Estimates, from a fitted model

For each compound: ML-estimated high-frequency dielectric constant; ML-estimated bulk modulus [GPa]; ML-estimated thermal conductivity [W m⁻¹ K⁻¹]; ML-estimated atomic volume [Å³]; ML-estimated formation energy [eV/atom]
H5O7 2.4 11.3 2.53 9.5 -0.28
Co0.97Ni0.25O2 (cobalt nickel oxide) 8 150 7.4 9.7 -1.20
Sc2Pd2O7 (scandium palladium oxide) 7.7 217 8.0 10.6 -2.06
MnS6Sb2 10 31.3 2.03 22 -0.37
TiScAgS4 10 79 1.03 20 -1.42
copper(II) stannate 4.3 90 7.2 11.8 -1.44
CsTb2Ag3S5 (cesium terbium silver sulfide) 6.0 52 0.61 24 -1.37
ScAgHfSe4 (scandium silver hafnium selenide) 8 65 0.98 24 -1.36
SmFe2Sb2O9 4.4 169 3.73 11.9 -2.08
Al3Ag6Au2S7 6.5 57 0.304 20 -0.54
VCo2BiO6 (vanadium cobalt bismuth oxide) 4.7 77 1.99 12.7 -1.71
AuBrS 6.4 18.0 1.06 26 -0.11
CsH6K2N3 2.6 17.0 1.65 14.7 -0.34
Al2As3Na3 7.2 34.4 2.88 23 -0.62
TlTcS4 (thallium technetium sulfide) 8 26.4 1.70 23 -0.41
scandium digermanate 3.5 159 7.2 12.1 -2.87
Ba2Mg2Ga12O22 (barium magnesium gallium oxide) 3.2 111 3.66 13.1 -2.50
Ga0.9Si0.1Te 10 35.2 2.13 29 -0.46
Al0.4In0.6As (aluminum indium arsenide) (F-43m, no. 216) 10 67 6.3 25 -0.41
GaRbSe2 (gallium rubidium selenide) 4.5 23.8 1.47 30 -1.12
BaPIO4 3.1 43.7 1.64 18.5 -2.56
Sm2Ge2O7 (Fd-3m) 4.1 221 3.75 11.5 -2.94
Dy3TaCuO8 (dysprosium tantalum copper oxide) 4.5 158 1.93 12.4 -3.24
Hg0.9Ni0.1S (mercury nickel sulfide) 9 50 0.62 23 -0.26